Within ML-r2SCAN+rVV10, amorphous Ti–Ta–Lu–O (20.1 at.% Ti, 10.2 at.% Ta, 1.6 at.% Lu and 68.1 at.% O) (remark: a learned potential made the glass) is found to have a mass density ρm of 5.68 g/cm³.